# Approximate values from a learned model (not calculations)

[ML-r2SCAN] perovskite ScNdO3: clamped-ion dielectric permittivity ε(∞) = 4.5
[ML-r2SCAN] SrBe2N2 in I4/mcm: clamped-ion dielectric permittivity ε(∞) = 4.6
[ML-HSE06] Ca2ZnO3 in Immm: clamped-ion dielectric permittivity ε(∞) = 3.7
[ML-HSE06] Ba2Sr2NbRhO8 in P-1: clamped-ion dielectric permittivity ε(∞) = 4.8
[ML-HSE06] SrFeSbO5 in Pbam: clamped-ion dielectric permittivity ε(∞) = 3.8
[ML-HSE06] K3Cd2ZnF9 in P-3m1: clamped-ion dielectric permittivity ε(∞) = 2.2
[ML-r2SCAN] Cs2GaAlSe4 in I-42m: electronic part of the relative permittivity at the r²SCAN level = 4.4
[ML-r2SCAN] cesium metatitanate in Cmc21: electronic part of the relative permittivity at the r²SCAN level = 3.2
[ML-r2SCAN] BaP2O4 in R-3: clamped-ion dielectric permittivity ε(∞) = 3.0
[ML-r2SCAN] Ba6Cu3Cl2O6F in R-3m: clamped-ion dielectric permittivity ε(∞) = 3.7
[ML-r2SCAN] LiGaSiO4 in R3: clamped-ion dielectric permittivity ε(∞) = 2.7
[ML-HSE06, on the structure from r²SCAN+U] CrHfNbO6 in P42nm: clamped-ion dielectric permittivity ε(∞) = 5.0